Machine-learning estimates, not calculations

estimated r2SCAN+rVV10 run on I4/mcm Mo2B(211) on Fm-3m Rh(100) finished: ideal work of separation (W_sep) = 5.7 J/m²
estimated r2SCAN+rVV10 run on 1:2 ordered perovskite Ba3MgNb2O9 (0001)/orthorhombic LaGaO3 (110) junction finished: ideal work of separation (W_sep) = 1.9 J/m²